Compound & Space group & Method & Width of the energy range where the principal components of Re ε differ in sign [eV] \\
\hline
Y$_4$P$_3$Pd & P4/mmm & ML-DFT (r2SCAN) & 0.000 \\